formula & symmetry & system & method & remark & result \\
\hline
AgMg2InTe4 & I-42m & Al on In's site, in the growth that favours it most & ML-r2SCAN+rVV10 with HSE06 band edges & further charges may be stable & formation energy ΔE$_f$ with the Fermi level at the center of the bandgap 0.0 eV \\
Ag$_2$F(10$\bar{1}$0) with a PtCoO$_2$(0001) overlayer & - & - & ML-r2SCAN+rVV10 & this method failed a lab check & W$_{sep}$ 3.1 J/m2 \\
crystalline WReC2 on amorphous HfO2 & - & - & ML-DFT-r2SCAN & a learned potential made the glass & rigid work of separation 1.7 J/m2 \\
Ba2CdReO6 & Fm-3m & - & ML-DFT-HSE06 & - & predicted band gap 1.2 eV \\
Cs3SbSe4 & Pnma & - & ML-r2SCAN+rVV10 & without LO-TO splitting & maximum zone-center phonon frequency (no LO-TO splitting) 259 cm-1 \\
VMo$_2$Te$_4$(100) slab & C2/m & - & ML-DFT-r2SCAN & - & surface energy σ 0.4 J/m2 \\
LiAgCdGeS$_4$ & I$\bar{4}$ & Ag vacancy diffusion, ion charge: 2, path: the easiest & ML-HSE06 on a learned potential's paths & - & E$_{mig}$ 1.0 eV \\
amorphous hafnium barium silicon oxide (Hf$_{0.67}$Ba$_{0.19}$Si$_{0.14}$O$_{1.81}$) & - & - & ML-r2SCAN+rVV10 & a learned potential made the glass & energy of formation -3.6 eV atom⁻¹ \\
CuInS$_2$(110) with a KI(100) overlayer & - & - & ML-r2SCAN+rVV10 & this method failed a lab check & W$_{sep}$ 0.3 J/m2 \\
Ga$_2$Se$_5$(001) slab & I4/m & from the bulk band edges & ML-DFT-HSE06 & - & ionization potential 6.1 eV \\
amorphous hafnium yttrium silicon oxide (Hf$_{0.61}$Y$_{0.23}$Si$_{0.16}$O$_{1.885}$) & - & - & ML-r2SCAN with HSE06's shift & a learned potential made the glass; this method failed a lab check & predicted optical gap E$_{opt}$ from Tauc extrapolation 5.7 eV \\
MnNi$_3$Ge$_2$ & P6$_3$/mmc & neutral vacancy on the Ge sublattice, Ge-rich growth conditions & ML-DFT-r2SCAN & - & formation enthalpy 1.3 eV \\